Machine-learning estimates, not calculations

surrogate r2SCAN+rVV10 run on monoclinic tantalum diantimonide (001)/monoclinic scandium tantalate (110) interface (remark: this method failed a lab check: work of separation) finished: separation work = 1.76 J/m²
surrogate r2SCAN+rVV10 run on tetragonal molybdenum dioxide (100)/trigonal platinum disulfide (0001) interface (remark: this method failed a lab check: work of separation) finished: separation work = 0.23 J/m²
surrogate r2SCAN+rVV10 run on calcium(111)/osmium diboride (110) (remark: this method has passed no lab check, and failed one on pairs that react) finished: ideal work of separation (W_sep) = 2.68 J/m²
surrogate r2SCAN+rVV10 run on P63/mmc Mg(0001) on Im-3m Ta(111) finished: separation work = 2.55 J/m²
surrogate r2SCAN+rVV10 run on anti-ThCr2Si2-type La2BiO2(101)/trigonal silicon ditelluride (10-10) interface finished: separation work = 1.48 J/m²
surrogate r2SCAN+rVV10 run on cubic SrHg(110)/trigonal lanthanum oxysulfide (0001) interface (remark: this method failed a lab check: work of separation) finished: separation work = 0.69 J/m²
surrogate r2SCAN+rVV10 run on Rh(111) on CaO(001) (rock salt structure) (remark: this method failed a lab check: a work of adhesion's change between two substrates) finished: ideal work of separation (W_sep) = 1.17 J/m²
surrogate r2SCAN+rVV10 run on rhombohedral Bi4Se3(0001)/cubic praseodymium hexaboride (111) interface finished: separation work = 0.5 J/m²
surrogate r2SCAN+rVV10 run on Fm-3m Al(111) on Pm-3m TiTc(110) finished: separation work = 4.26 J/m²
surrogate r2SCAN+rVV10 run on B2 HoRh(100)/fcc gold(111) interface finished: separation work = 3.11 J/m²
surrogate r2SCAN+rVV10 run on orthorhombic ruthenium diboride (001)/fcc gold(100) interface finished: separation work = 3.13 J/m²
surrogate r2SCAN+rVV10 run on cubic PdCu3(111)/fcc cobalt(100) interface finished: separation work = 3.48 J/m²
surrogate r2SCAN+rVV10 run on Fm-3m Au(110) on P6/mmm TiB2(0001) finished: separation work = 4.4 J/m²
surrogate r2SCAN+rVV10 run on rhombohedral bismuth(01-12)/fcc nickel(111) interface finished: separation work = 2.47 J/m²
surrogate r2SCAN+rVV10 run on FeB-type zirconium monogermanide (001)/orthorhombic nickel monosilicide (001) interface finished: separation work = 2.42 J/m²
surrogate r2SCAN+rVV10 run on cubic magnesium ditelluride (100)/orthorhombic calcium sulfate (010) interface finished: separation work = 0.46 J/m²
surrogate r2SCAN+rVV10 run on trigonal SrZn2P2(10-11)/anti-Ruddlesden-Popper Ca4P2O(110) interface finished: separation work = 1 J/m²
surrogate r2SCAN+rVV10 run on P63/mmc Mg(10-11) on P3121 GaPO4(10-10) (remark: this method failed a lab check: work of separation) finished: separation work = 1.61 J/m²
surrogate r2SCAN+rVV10 run on hexagonal lanthanum(0001)/orthorhombic magnesium tetraboride (001) interface (remark: this method failed a lab check: work of separation) finished: separation work = 2.78 J/m²
surrogate r2SCAN+rVV10 run on MoSi2-type TaNi2(110)/β′-TaRu(101) interface finished: separation work = 4.84 J/m²
surrogate r2SCAN+rVV10 run on hexagonal Sc5Si3(10-10)/tetragonal MnPd(110) interface finished: separation work = 3.09 J/m²
surrogate r2SCAN+rVV10 run on body-centered tetragonal indium(001)/CsCl-type LiTl(100) interface finished: separation work = 1.36 J/m²
surrogate r2SCAN+rVV10 run on Ni(001) on W2C(111) (ζ-Fe2N structure) (remark: this method has passed no lab check, and failed one on pairs that react) finished: ideal work of separation (W_sep) = 4.24 J/m²
surrogate r2SCAN+rVV10 run on Fm-3m Pt(100) on P63/mmc Ru2B3(10-12) finished: separation work = 5.03 J/m²